ML-r²SCAN+rVV10 predicts that amorphous Sn51Zn36W13 oxide (remark: a learned potential made the glass) has a formation energy of -1.79 eV/atom.
ML-r2SCAN predicts that Ti<sub>3</sub>MoRe<sub>2</sub>(511) in Cmmm has a work function of 4.24 eV.
ML-r²SCAN+rVV10 predicts that the ML platinum disulfide/rhenium(10-10) interface has a unrelaxed work of separation of 4.49 J/m².
ML-r2SCAN gives SiGe(100) covered by Ti<sub>3</sub>Sb an interface energy of 0.15 J/m².
ML-r²SCAN+rVV10 gives iron(110)/ditungsten carbide (101) (ζ-Fe2N type) (remark: this method failed a lab check) a work of separation of 4.41 J/m².
ML-r2SCAN gives YFeSiO<sub>5</sub> in C2/c (T = 300 K) an isotopically pure lattice thermal conductivity of 3.9 W/(m K).
ML-r2SCAN gives Mg<sub>8</sub>Zn<sub>2</sub>In in C2/m a plasma frequency of 6.15 eV.
ML-PBEsol predicts that the (010) surface of Ca4LaGaCr2O10 in P21/c has an ionization energy of 4.43 eV.
ML-r2SCAN gives V2PtN in Cmcm a bulk modulus of 247 GPa.
ML-r²SCAN+rVV10 with HSE06 band edges gives a discandium carbide (10-10) (P-3m1) contact to HZO(101) (P-1) [baddeleyite (-101)] (remark: this method failed a lab check) an electron barrier of 0.66 eV.
ML-r2SCAN gives CoNi<sub>3</sub>Sn<sub>4</sub>IrRu in Cmcm a shear modulus of 66 GPa.
an ML model of the study of adsorption in HSE06 (starting from r²SCAN's structures) predicts that the (111) surface of CaNiCu4 in Pmma has an adsorption energy of OH by HSE06 of -1.17 eV.
ML-RPBE predicts that the (001) surface of Ba9Nb10O30 in P-1 has an adsorption energy of CO by RPBE of -0.87 eV.
ML-r2SCAN predicts that a dilute As solute in Al in Fm-3m has a heat of solution from its element of 0.78 eV.
ML-r2SCAN gives a neutral Mg monovacancy (V<sub>Mg</sub>) in Mg<sub>3</sub>AuSb in Cmcm (Mg-rich chemical potentials) a formation energy of 0.71 eV.
ML-r²SCAN+rVV10 gives niobium monoboride (010) (Cmcm)/gold(111) (Fm-3m) (remark: this method failed a lab check) a work of separation of 3.72 J/m².